Surrogate-model predictions

We ran surrogate r2SCAN+rVV10 on Fe(110) [Im-3m]/Au(110) [Fm-3m] and found that its work of separation is 3.46 J/m².

We ran surrogate r2SCAN+rVV10 on YScO₃(100) [Pnma]/HgF₂(110) [Fm-3m] and found that its work of separation is 2.2 J/m².